ML estimates for real and hypothetical materials.

orthorhombic La2Cu3Zn5 in Ibam by ML-r2SCAN → C_abs/V of a small sphere in water (400–700 nm) 23 μm²/μm³
monoclinic Rb3Cd2SbO6 in C2/m by ML-r2SCAN → non-SOC r2SCAN band gap 2.3 eV
Hf2CoAs in P21/m by ML-r2SCAN → Poisson ratio (ν) 0.26
orthorhombic LaMg5Cu7Ru in Immm by ML-r2SCAN → cohesive energy including spin-orbit coupling 3.3 eV/atom